Estimated by a model fitted to DFT

ML-estimated r2SCAN+rVV10 gives the trigonal Ni₂In₃(0001)/cubic PrH₂(111) interface a work of separation of 1.41 J/m². ML-estimated r2SCAN+rVV10 predicts that the tetragonal TaP(001)/orthorhombic NiSi(001) interface has a work of separation of 4.35 J/m². ML-estimated r2SCAN+rVV10 predicts that the full-Heusler Co₂FeAl(110)/FeB-type ZrGe(110) interface has a work of separation of 2.9 J/m². ML-estimated r2SCAN+rVV10 gives the tetragonal GeO₂(100)/cubic perovskite RbCaF₃(100) interface a work of separation of 0.69 J/m². ML-estimated r2SCAN+rVV10 predicts that Os(0001) on MgWO4(010) (wolframite structure) (remark: this method failed a lab check: a work of adhesion's change between two substrates) has a work of separation of 1.03 J/m². ML-estimated r2SCAN+rVV10 gives the MoN-ended MoN(11−20)–Ta(110) interface (remark: this method has passed no lab check, and failed one on pairs that react) a work of separation of 4.88 J/m². ML-estimated r2SCAN+rVV10 predicts that the chalcopyrite CuBS₂(103)/SiO₂(101) (P4₁2₁2) interface has a work of separation of 2.03 J/m². ML-estimated r2SCAN+rVV10 predicts that the trigonal IrGe₄(0001)/face-centered cubic Rh(100) interface has a work of separation of 4.2 J/m². ML-estimated r2SCAN+rVV10 predicts that the rhombohedral LaAlO₃(01-12)/TiO₂(112) (I4₁/amd) interface has a work of separation of 1.93 J/m². ML-estimated r2SCAN+rVV10 predicts that the cubic TiC(100)/hexagonal LaGa₂(0001) interface has a work of separation of 2.19 J/m². ML-estimated r2SCAN+rVV10 predicts that the tetragonal MoO₂(001)/cubic Na₂Se(110) interface (remark: this method failed a lab check: work of separation) has a work of separation of 0.96 J/m². ML-estimated r2SCAN+rVV10 gives the delafossite PtCoO₂(01-12)/orthorhombic InI(001) interface (remark: this method failed a lab check: work of separation) a work of separation of 0.93 J/m². ML-estimated r2SCAN+rVV10 gives P63/mcm Hf5Si3(0001) on R-3m YOF(0001) (remark: this method failed a lab check: work of separation) a work of separation of 0.97 J/m². ML-estimated r2SCAN+rVV10 predicts that Al3Sc(111) on Ta-ended TaB2(0001) (aluminium diboride structure) (remark: this method has passed no lab check, and failed one on pairs that react) has a work of separation of 3.98 J/m². ML-estimated r2SCAN+rVV10 gives the B2 NdCd(111)/rhombohedral B₁₃C₂(0001) interface a work of separation of 3.89 J/m². ML-estimated r2SCAN+rVV10 predicts that the cubic ZrIr₃(100)/MgCu2-type YNi₂(100) interface has a work of separation of 4.37 J/m².